Machine-learning estimates, not calculations

crystal	symmetry	system	method	remark	result
monoclinic HfO2	-	O at an interstitial site adjacent to P on the O sublattice	surrogate HSE06	shallow levels aren't counted	+3/+1 level relative to the VBM 2.67 eV
4H-SiC	-	Ge at the Si position next to vanadium at the C position	ML-HSE	-	association energy for neutral defects (energy released on pairing) 0.2 eV
Al2O3	R-3c	mobile interstitial Mn, q = 0, corundum	ML-estimated r2SCAN	-	migration energy 2.33 eV
ZrO2	P21/c	Ge_int^+2, monoclinic	ML-r2SCAN	-	rate-limiting migration barrier 2.87 eV
rutile GeO2	-	Hf_Ge-In_Ge pair	ML-predicted HSE06	shallow levels aren't counted	thermodynamic charge transition level (+1/0) from the valence band 0.04 eV
silicon	-	Na at an interstitial site immediately neighbouring N occupying one Si site	ML-estimated HSE06	-	pair binding energy at total charge +1 0.31 eV
2H-AlN	-	substitutional In on the Al site and the V_N defect on neighbouring sites	ML-predicted HSE06	shallow levels aren't counted	energy of the +1/0 transition below the conduction band bottom 1.7 eV
α-quartz SiO2	-	single Li interstitial paired with Y substituting for Si at nearest-neighbour distance	ML-estimated HSE06	shallow levels aren't counted	E(+2/+1) − E_VBM 0.17 eV